Approximate values: calculated results with some random noise added.

In this work, the energy to transfer the dopant from the Al₀.₅Ga₀.₅As interior to the interface for the Be-on-Al or Be-on-Ga substitutional defect at the interface of Al₀.₅Ga₀.₅As on (001) GaAs (1.56×10¹⁴ per cm²) at the approximate r2SCAN level is -0.14 eV.
[approximate r2SCAN] The energy change on moving the impurity from bulk germanium to the interface for substitutional P on the Ge site at the GaAs/Ge(001) interface (0.78×10¹⁴ per cm²) is about -0.2 eV.
The predicted energy to transfer the dopant from the AlN interior to the interface for Mg in place of Al or Ga at the interface of AlN on GaN(0001) (2.85×10¹⁴ per cm²), using approximate HSE06, is about -0.27 eV.
We report the approximate r2SCAN energy to transfer the dopant from the GaN interior to the interface for substitutional As on the N site at the Al₀.₂₅Ga₀.₇₅N/GaN(0001) interface (0.71×10¹⁴ per cm²) as about -0.07 eV.
For reference, the approximate r2SCAN energy to transfer the dopant from the GaN interior to the interface for the Mn-on-Ga or Mn-on-In substitutional defect at the interface of In₀.₂₅Ga₀.₇₅N on (0001) GaN (2.85×10¹⁴ per cm²) (remark: a nearly equal site gives another shift) is -0.14 eV.
For substitutional C on the As site at the In₀.₅Al₀.₅As/In₀.₅Ga₀.₅As(001) interface (1.44×10¹⁴ per cm²), the approximate r2SCAN energy to transfer the dopant from the In₀.₅Ga₀.₅As interior to the interface is about -0.2 eV.
We report the approximate HSE06 energy change on moving the impurity from bulk silicon to the interface for O (interstitial) at the boundary between the Si₀.₇₅Ge₀.₂₅ layer and the underlying Si(001) (1.69×10¹⁴ per cm²) (remark: the alloy is an ordered stand-in; a nearly equal site gives another shift) as about -0.09 eV.
